Estimates for ideal, clean interfaces

I4/mcm Co2B (101)/Pnnm PtGe2 (101) / ML-estimated r²SCAN+rVV10 / work of separation per unit area 2.92 J m⁻²
R-3m Ba3P2O8 (01-15)/R-3m Sr3P2O8 (01-15) / ML-estimated r²SCAN+rVV10 / work of separation per unit area 1.77 J m⁻²
R-3m Bi (0001)/P42/mnm MgH2 (101) / ML-estimated r²SCAN+rVV10 (remark: this method failed a lab check: work of separation) / work of separation per unit area 0.26 J m⁻²
Cmcm CaTi2O4 (001)/P63/mmc InGaO3 (0001) / ML-estimated r²SCAN+rVV10 (remark: this method failed a lab check: work of separation) / work of separation per unit area 2.25 J m⁻²
Pm-3m BaMoO3 (110)/Fd-3m SrPd2 (111) / ML-estimated r²SCAN+rVV10 / work of separation per unit area 1.25 J m⁻²
Mo (110) in contact with BaO (110) / ML-estimated r²SCAN+rVV10 (remark: this method failed a lab check: a work of adhesion's change between two substrates) / interface separation energy 1.53 J m⁻²
Fm-3m Pt(111) on R-3 ZnSnF6(01-12) / ML-estimated r²SCAN+rVV10 (remark: this method failed a lab check: work of separation) / work of separation per unit area 0.51 J m⁻²
P-3m1 Ni2In3(01-11) on P63/m Nb3S4(11-20) / ML-estimated r²SCAN+rVV10 / work of separation per unit area 1.09 J m⁻²
Pm-3m HfIr3 (100)/Pnma BiCuS2 (001) / ML-estimated r²SCAN+rVV10 (remark: this method failed a lab check: work of separation) / work of separation per unit area 2.57 J m⁻²
Pm-3m TiRe(110) on P6/mmm LaGa2(0001) / ML-estimated r²SCAN+rVV10 / work of separation per unit area 3.7 J m⁻²
Cu(111) on K-ended KMgF3(001) (cubic perovskite structure) / ML-estimated r²SCAN+rVV10 (remark: this method failed a lab check: a work of adhesion's change between two substrates) / interface separation energy 0.29 J m⁻²
P63/mcm Sc5Ge3 (10-10)/Fm-3m Ca (100) / ML-estimated r²SCAN+rVV10 / work of separation per unit area 1.63 J m⁻²
P6422 TaSi2 (10-11)/P6222 TaGe2 (10-11) / ML-estimated r²SCAN+rVV10 / work of separation per unit area 3.94 J m⁻²
P21/m MoTe2 (001)/F-43m InAs (110) / ML-estimated r²SCAN+rVV10 (remark: this method failed a lab check: work of separation) / work of separation per unit area 0.25 J m⁻²
I41/amd MoB (001)/P63mc CuI (11-20) / ML-estimated r²SCAN+rVV10 (remark: this method failed a lab check: work of separation) / work of separation per unit area 1.14 J m⁻²
Fm-3m YSb(100) on Fm-3m TbN(100) / ML-estimated r²SCAN+rVV10 (remark: this method failed a lab check: work of separation) / work of separation per unit area 0.92 J m⁻²
P4/mmm TiAl (101)/P21/c MoO2 (010) / ML-estimated r²SCAN+rVV10 / work of separation per unit area 3.42 J m⁻²
P63/mmc PtSb (10-10)/P21/m TaSe3 (001) / ML-estimated r²SCAN+rVV10 / work of separation per unit area 0.49 J m⁻²
Fd-3m MgAl2O4 (110)/P21/c LaTaO4 (100) / ML-estimated r²SCAN+rVV10 / work of separation per unit area 1.51 J m⁻²
Fdd2 Y3Ge5(010) on Pm-3m RuAl(111) / ML-estimated r²SCAN+rVV10 / work of separation per unit area 4.04 J m⁻²
Ta (110) in contact with corundum-type In2O3 (11−20) / ML-estimated r²SCAN+rVV10 (remark: this method failed a lab check: a work of adhesion's change between two substrates) / interface separation energy 3.81 J m⁻²
Pm-3m YPt3 (111)/Fd-3m ZnAl2O4 (111) / ML-estimated r²SCAN+rVV10 (remark: this method failed a lab check: work of separation) / work of separation per unit area 3.13 J m⁻²
I4/mmm In (101)/P4/mmm CoPt (001) / ML-estimated r²SCAN+rVV10 / work of separation per unit area 3.05 J m⁻²
Fm-3m Pb (100)/Pm-3m ScRh3 (100) / ML-estimated r²SCAN+rVV10 / work of separation per unit area 2.77 J m⁻²
Fm-3m SrO (100)/Pnma PrScO3 (101) / ML-estimated r²SCAN+rVV10 / work of separation per unit area 1.15 J m⁻²
I4/mcm Mo5Si3 (110)/Fm-3m RbH (110) / ML-estimated r²SCAN+rVV10 (remark: this method failed a lab check: work of separation) / work of separation per unit area 1.17 J m⁻²
P-4m2 InGaSb2 (112) [zincblende (110)]/Fdd2 Ba3P4 (100) / ML-estimated r²SCAN+rVV10 / work of separation per unit area 0.82 J m⁻²
P4/mbm Mo3B2(100) on Pnma Ni2Si(001) / ML-estimated r²SCAN+rVV10 / work of separation per unit area 4.77 J m⁻²
P4/mbm Nb3B2 (100)/P63/mmc Ta2AlC (0001) / ML-estimated r²SCAN+rVV10 / work of separation per unit area 5.22 J m⁻²
Pm-3m Ti3AlN(100) on Fm-3m CdO(100) / ML-estimated r²SCAN+rVV10 (remark: this method failed a lab check: work of separation) / work of separation per unit area 2.35 J m⁻²
Pnnm CuSe2(010) on Pm-3m RuAl(100) / ML-estimated r²SCAN+rVV10 / work of separation per unit area 3.78 J m⁻²
R-3m As(0001) on Pm-3m Sc3InN(100) / ML-estimated r²SCAN+rVV10 / work of separation per unit area 1.76 J m⁻²